Crystal  Space group  Method  Predicted SOC-corrected band gap [eV]
ZnIn2TeSe3  P1, No. 1  ML-r²SCAN+rVV10  1.16
SrNbSiO6  P-31c, No. 163  ML-DFT-r2SCAN  0.02